Surrogate-model predictions

Ar_i diffusion in zinc-blende aluminium arsenide (net charge 0) was studied in surrogate HSE06, where its migration barrier equals 1.2 eV.
Within ML-predicted r²SCAN, C_i diffusion in garnet Y3Al5O12 (net charge +4) is found to have a migration barrier of 1.48 eV.
Within estimated r²SCAN, Ta_i diffusion in zinc-blende ZnSe (singly positive) is found to have a migration barrier of 1.21 eV.
Within estimated HSE06, diffusion of S-site I via S vacancies in zinc-blende ZnS (triply positive) is found to have a migration barrier of 1.92 eV.
Be migration by the vacancy mechanism in ZrO2 in P21/c (monoclinic, on Zr's site, paired with a vacancy of Zr, charge -6) was studied in ML-estimated r²SCAN, where its migration barrier equals 1.81 eV.
As_i diffusion in bixbyite yttrium sesquioxide (net charge +5) was studied in ML-r²SCAN, where its migration barrier equals 2.15 eV.
Within surrogate HSE06, Sb_i diffusion in rhombohedral lanthanum aluminium oxide (singly positive) is found to have a migration barrier of 1.11 eV.
Within ML-r²SCAN, Re migration by the interstitial mechanism in BAs in F-43m (zinc-blende, charge -1) is found to have a migration barrier of 2.13 eV.
Within ML-r²SCAN, Ru_i diffusion in zinc-blende indium monophosphide (doubly positive) is found to have a migration barrier of 1.37 eV.
As migration by the interstitial mechanism in GeO2 in P42/mnm (rutile, charge +5) was studied in estimated r²SCAN, where its migration barrier equals 1.28 eV.
Within ML-HSE06, diffusion of As-site F via As vacancies in ordered zinc-blende InGaAs2 (singly negative) is found to have a migration barrier of 2.48 eV.
Mn_i diffusion in polar orthorhombic hafnium(IV) oxide (doubly positive) was studied in ML-HSE06, where its migration barrier equals 2.89 eV.
Sb_i diffusion in fluorite-type calcium difluoride (singly positive) was studied in estimated r²SCAN, where its migration barrier equals 1.17 eV.
Diffusion of Ti-site Sb via Ti vacancies in rutile titanium(IV) oxide (triply negative) was studied in ML-predicted HSE06, where its migration barrier equals 2.26 eV.
Diffusion of C-site Mn via C vacancies in rock-salt tantalum(IV) carbide was studied in ML-predicted r²SCAN, where its migration barrier equals 4.04 eV.
Within ML-estimated r²SCAN, S migration by the interstitial mechanism in SnO2 in P42/mnm (rutile, charge +4) is found to have a migration barrier of 1.49 eV.